{"compound": "monoclinic CoTi2As", "space_group": "P21/m", "method": "ML-r2SCAN meta-GGA", "elastic constant C44 [GPa]": 104.0}
{"compound": "orthorhombic Ag4Pd2Sb", "space_group": "Pmmn", "method": "ML-r2SCAN meta-GGA", "elastic constant C44 [GPa]": 27.7}
{"compound": "tetragonal CdCeAsN", "space_group": "P4/nmm", "method": "ML-r2SCAN meta-GGA", "elastic constant C44 [GPa]": 37.7}
{"compound": "monoclinic Sn4Au2Zr3", "space_group": "C2/m", "method": "ML-r2SCAN meta-GGA", "elastic constant C44 [GPa]": 42.5}
{"compound": "orthorhombic CuNiMg14", "space_group": "Amm2", "method": "ML-r2SCAN meta-GGA", "elastic constant C44 [GPa]": 33.2}
{"compound": "orthorhombic La4EuAs5", "space_group": "Immm", "method": "ML-r2SCAN+rVV10", "elastic constant C44 [GPa]": 36.9}
{"compound": "rhombohedral Ir2Ni6CoCr3", "space_group": "R-3m", "method": "ML-r2SCAN meta-GGA", "elastic constant C44 [GPa]": 101.1}
{"compound": "tetragonal ScSb3In4", "space_group": "P4/mmm", "method": "ML-r2SCAN meta-GGA", "elastic constant C44 [GPa]": 14.3}
{"compound": "cubic ZrCo4Ti", "space_group": "F-43m", "method": "ML-r2SCAN meta-GGA", "elastic constant C44 [GPa]": 88.5}
{"compound": "triclinic Nb2Li4Si8O23", "space_group": "P-1", "method": "ML-r2SCAN meta-GGA", "elastic constant C44 [GPa]": 44.2}
{"compound": "V7Zn7Ga14RuRh14", "space_group": "I-4m2", "method": "ML-r2SCAN meta-GGA", "elastic constant C44 [GPa]": 82.6}
{"compound": "trigonal Y2CaTe3", "space_group": "P-3m1", "method": "ML-r2SCAN meta-GGA", "elastic constant C44 [GPa]": 42.5}